A fitted model's guesses.

| Crystal | Functional | Remark | Result |
|---|---|---|---|
| Fd-3m MgAl2O4(110) on Fm-3m BaS(100) | ML-r2SCAN+rVV10 with HSE06 band edges | - | valence band offset ΔE<sub>v</sub> (positive if lower in BaS) -2.1 eV |
| amorphous Sb32Ag13Se55 | ML-r2SCAN+rVV10 | a learned potential made the glass | elastic modulus (E) 23 GPa |